Properties predicted by machine learning for real and hypothetical materials (not first-principles results):

We ran ML-DFT (r2SCAN) on orthorhombic intermetallic RaMnZn$_2$ (Cmcm, #63) and found that its K$_0$ is 34 GPa.
We ran ML-DFT (r2SCAN) on CaZnSn2(BO3)2F2 (P-3) (at 300 K) and found that its isotope-pure lattice thermal conductivity (LTC) is 2.5 W/(m K).
We ran ML-hybrid DFT (HSE06) on Cs$_{O}$ in triclinic ordered Hf$_{0.875}$Zr$_{0.125}$O$_2$ (P1, #1) (remark: further charges may be stable) and found that its acceptor ionization energy (−/0) is 4.6 eV.
When amorphous CH (atomic ratio C:H = 40:60, density 2.618 g/cm³) is calculated with ML-r²SCAN+rVV10 (remark: a learned potential made the glass), the ΔE$_{form}$ is 0.1 eV atom⁻¹.
We ran ML-r²SCAN and HSE06 on Cu2Mg3GeO6 (C2/m) and found that its static dielectric constant κ is 8.
We ran ML-r²SCAN with HSE06 band edges on Fe$_{Ca}$ in tetragonal Ca$_2$SiO$_4$ (calcium orthosilicate) (I4/mmm, #139) (remark: further charges may be stable) and found that its transition level ε(0/+) measured from the VBM is 2.3 eV.
We ran ML-DFT (r2SCAN) on triclinic Mg$_3$SnGe$_2$Au$_6$S$_{12}$ (P-1, #2) (remark: without LO-TO splitting) and found that its top zone-centre optical mode is 413 cm^-1.
When tetragonal strontium lutetium oxide (Sr$_{21}$Lu$_6$O$_{26}$) (I4/mmm, #139) is calculated with ML-DFT (r2SCAN), the elastic shear modulus is 61 GPa.